At the ML-r2SCAN meta-GGA level, calcium nickel palladium germanide (Ca2Ni3PdGe4) (space group P-4m2) shows an ε_2 at 633 nm of 11.0.
At the ML-r2SCAN meta-GGA level, Sc18Si4Te9C6S5 (space group Cmc21) shows an ε_2 at 633 nm of 8.9.
According to ML-r2SCAN meta-GGA, YHf2B6 (space group P6/mmm) has an ε_2 at 633 nm of 13.4.
At the ML-r2SCAN meta-GGA level, intermetallic In2HfCu9 (space group R-3m) shows an ε_2 at 633 nm of 19.7.
According to ML-r2SCAN meta-GGA, zirconium palladium carbide (Zr6PdC) (space group P-1) has an ε_2 at 633 nm of 21.7.
According to ML-r2SCAN meta-GGA, YScNb2Au2 (space group P4mm) has an ε_2 at 633 nm of 21.5.
According to ML-r2SCAN meta-GGA, EuMn2Al3 (space group P6/mmm) has an ε_2 at 633 nm of 17.2.
At the ML-r2SCAN meta-GGA level, Zr2TiNiIr2Al2 (space group Pmn21) shows an ε_2 at 633 nm of 21.1.
According to ML-r2SCAN meta-GGA, Li2Ta6TcOs7 (space group I41/amd) has an ε_2 at 633 nm of 25.9.
At the ML-r2SCAN meta-GGA level, intermetallic Mg2TiPd3Ga4 (space group P-4m2) shows an ε_2 at 633 nm of 21.5.
According to ML-r2SCAN meta-GGA, intermetallic Zn2Bi9Ga (space group P4/mmm) has an ε_2 at 633 nm of 23.0.
According to ML-r2SCAN meta-GGA, La2Ga3Al (space group Cm) has an ε_2 at 633 nm of 22.9.
According to ML-r2SCAN meta-GGA, calcium copper tin silicide (CaCuSnSi) (space group P4/nmm) has an ε_2 at 633 nm of 13.0.
According to ML-r2SCAN meta-GGA, ordered Ba0.5Sr0.5GaPd2 (space group P-42m) has an ε_2 at 633 nm of 10.1.
At the ML-r2SCAN meta-GGA level, uranium cobalt antimonide (UCo6Sb6) (space group P3121) shows an ε_2 at 633 nm of 21.5.
At the ML-r2SCAN meta-GGA level, intermetallic YAl3Cu2Rh8 (space group C2) shows an ε_2 at 633 nm of 24.9.
At the ML-r²SCAN+rVV10 level, palladium silver platinum antimonide (Pd2AgPt3Sb4) (space group P-4m2) shows an ε_2 at 633 nm of 16.7.
According to ML-r2SCAN meta-GGA, Zr9Si8Ru9Rh2 (space group I4mm) has an ε_2 at 633 nm of 22.5.
According to ML-r2SCAN meta-GGA, intermetallic Pd2Ni3Sn2 (space group C2/m) has an ε_2 at 633 nm of 15.1.
At the ML-r2SCAN meta-GGA level, Ca2Pd4Ga3Al (space group P-4m2) shows an ε_2 at 633 nm of 10.9.
At the ML-r2SCAN meta-GGA level, intermetallic Y2Ir9Cu (space group P4/mmm) shows an ε_2 at 633 nm of 29.5.
At the ML-r2SCAN meta-GGA level, intermetallic ReOsRhTa (space group Pmmm) shows an ε_2 at 633 nm of 27.1.
At the ML-r2SCAN meta-GGA level, Sc5Al2VTe2S2 (space group P3) shows an ε_2 at 633 nm of 14.1.
At the ML-r2SCAN meta-GGA level, Sr2InGaAg7Au3 (space group Pmmm) shows an ε_2 at 633 nm of 10.7.
According to ML-r2SCAN meta-GGA, ordered Hf0.75Zr0.25Sb0.5As0.5 (space group P3m1) has an ε_2 at 633 nm of 16.3.
At the ML-r2SCAN meta-GGA level, beryllium niobium selenide (BeNb2Se4) (space group C2/m) shows an ε_2 at 633 nm of 7.5.
At the ML-r2SCAN meta-GGA level, CaPd4Si12 (space group Im-3) shows an ε_2 at 633 nm of 17.4.
According to ML-r2SCAN meta-GGA, Y2Mn4Zn5Cr2Rh3 (space group I4mm) has an ε_2 at 633 nm of 21.3.
According to ML-r2SCAN meta-GGA, Pd6InBi (space group Pmm2) has an ε_2 at 633 nm of 21.1.
According to ML-r2SCAN meta-GGA, Zr10Sc3Ti4Mo (space group P1) has an ε_2 at 633 nm of 24.0.
At the ML-r²SCAN+rVV10 level, Zr2La2Sb2P (space group I4/mmm) shows an ε_2 at 633 nm of 12.1.
According to ML-r2SCAN meta-GGA, TiNbVSn (space group P4/nmm) has an ε_2 at 633 nm of 24.7.